Surrogate-model predictions

compound & method & remark & work of separation [J/m²] \\
\hline
thulium(10-11)/trigonal lanthanum oxide (0001) stack & estimated r2SCAN+rVV10 & this method failed a lab check: work of separation & 1.83 \\